# Predictions of a model fitted to DFT for real and hypothetical materials (not calculations)

Calculations on an interstitial Te atom (Te_i) in SrLiSb in Pnma, orthorhombic with an ML model of the study of a defect (r²SCAN+rVV10, against HSE06's band edges) (remark: further charges may be stable) yield a defect formation energy for a midgap Fermi level, minimized over the allowed atomic chemical potentials of 2.79 eV.
Calculations on interstitial Hf in Sr3Hf2O7 in I4/mmm (in the growth that favours it most) with ML-r²SCAN with HSE06 band edges (remark: further charges may be stable) yield an E_form (E_F at midgap) of -0.04 eV.